Calculated results with some random noise added

When Al hopping between interstitial positions in tetragonal zirconium oxide (triply positive) is calculated with approximate DFT-r2SCAN (remark: 1 of the search's elastic bands or relaxations gave no result, which could hide a lower path; The r2SCAN search in 96 sites also met a path whose top is at only about 2.1 eV), the migration energy for two-dimensional diffusion in the (0 0 1) plane is 2.73 eV. When Pd hopping between interstitial positions in bulk 2H-molybdenum(IV) sulfide (net charge 0) is calculated with approximate DFT-HSE06, the migration energy for two-dimensional diffusion in the (0 0 1) plane is 0.73 eV. When C migration by the vacancy mechanism in SnO [P4/nmm] (tetragonal, on O's site, paired with a vacancy of O, charge 0) is calculated with approximate DFT-HSE06, the migration energy for two-dimensional diffusion in the (0 0 1) plane is 0.93 eV. When Ir-vacancy-assisted migration of Ir-site vanadium in fcc iridium is calculated with approximate DFT-r2SCAN, the 3D migration barrier is 2.37 eV. When S migration by the vacancy mechanism in BAs [F-43m] (zinc-blende, on As's site, paired with a vacancy of As, charge 0) is calculated with approximate DFT-HSE06 (remark: In r2SCAN the search met a form with two or more host atoms on other elements' sites, 4.0 eV under the path's top; The program warned of excitonic_instability at the lowest form or on the highest hop, so an electronic state may not be the lowest; At the highest saddle the closed shell isn't the lowest electronic state), the 3D migration barrier is 6.72 eV. When C migration by the vacancy mechanism in Si [Fd-3m] (diamond-cubic, on Si's site, paired with a vacancy of Si, charge 0, unpaired electrons: 2) is calculated with approximate DFT-r2SCAN (remark: If the spin changes on the way, to 0 unpaired electrons, the barrier in r2SCAN could be as low as 2.46 eV; If the spin changes on the way, to 0 unpaired electrons, the barrier in HSE06 could be as low as 2.37 eV), the 3D migration barrier is 2.62 eV. We ran approximate DFT-HSE06 on O-vacancy-assisted migration of O-site N in monoclinic hafnium dioxide (singly positive) and found that its migration energy along [1 -1 0] is 2.56 eV. We ran approximate DFT-r2SCAN on La hopping between interstitial positions in hexagonal boron nitride (triply positive) and found that its migration energy for two-dimensional diffusion in the (0 0 1) plane is 0.52 eV. We ran approximate DFT-HSE06 on O-vacancy-assisted migration of O-site N in θ-aluminium oxide (singly positive) and found that its migration energy along [0 1 0] is 2.92 eV.